Estimated by a model fitted to DFT

surrogate r2SCAN gives indium hopping between interstitial positions in polar orthorhombic hafnium oxide (space group Pca21) (1+ charge state) a migration barrier of 1.66 eV.

estimated HSE06 gives Nb on Ga's site next to interstitial Be in wurtzite GaN (space group P63mc) a binding energy (neutral defects, energy cost of separating the pair) of 0.81 eV.

estimated HSE06 gives the (Co(i)–Ga(O)) defect complex in m-zirconia a binding energy (Ga(O)′′ + Co(i)^× → (Ga(O)–Co(i))′′, energy cost of separating the pair) of 0.87 eV.

ML-estimated HSE06 predicts that an interstitial hydrogen atom adjacent to a substitutional vanadium impurity at the carbon site in 4H-silicon carbide (remark: shallow levels aren't counted) has a (0/−) defect level above the top of the valence band of 2.58 eV.